Machine-learning estimates, not calculations

Pmmn Cu3Al(001) on Pnma LaAsTe(001)
functional: ML-r²SCAN+rVV10
remark: this method failed a lab check: work of separation
work of separation per unit area: 1.39 J/m^2

β-WP₂(010)/orthorhombic niobium monoboride (010)
functional: ML-r²SCAN+rVV10
work of separation per unit area: 3.77 J/m^2

tetragonal tetrapalladium sulfide (001)/cubic zinc sulfide (100)
functional: ML-r²SCAN+rVV10
remark: this method failed a lab check: work of separation
work of separation per unit area: 2.37 J/m^2

fcc silver(111)/orthorhombic nickel monosilicide (111)
functional: ML-r²SCAN+rVV10
work of separation per unit area: 2.34 J/m^2